Estimates, from a fitted model

For each compound: ML-estimated band gap [eV]; ML-estimated Young's modulus [GPa]
Ca₃CoIn₀.₈Sc₀.₂O₆: 2.6 166
Mn0.022Zn1.078Ga1.8Ge0.1O4 (Fd-3m): 4.3 214
K2O4SiZn: 5.3 75
GdWN₃: 1.6 194
MoS₀.₁Se₁.₉: 1.5 83
CsY₀.₆Nd₁.₄Ag₃Se₅: 1.7 54
In₀.₃₉B₀.₆₁N: 3.0 285
Tl₄V₂S₄O₃: 1.6 28.2